Learned estimates of DFT results for possibly hypothetical materials (not first-principles results):

At the ML-r2SCAN+rVV10 shifted to the HSE06 gap level, Ca5OS4 [I4] shows a threshold energy for direct absorption of 1 per micrometer of 4.32 eV.

According to ML-r2SCAN+U shifted to the HSE06 gap, Hg2VUO6 [I4/m] has a threshold energy for direct absorption of 1 per micrometer of 2.48 eV.

At the ML-r2SCAN shifted to the HSE06 gap level, Mg3HfO5 [C2/m] shows a threshold energy for direct absorption of 1 per micrometer of 5.99 eV.

At the ML-r2SCAN+U shifted to the HSE06 gap level, Sr6Ni5O15 [R32] shows a threshold energy for direct absorption of 1 per micrometer of 2.69 eV.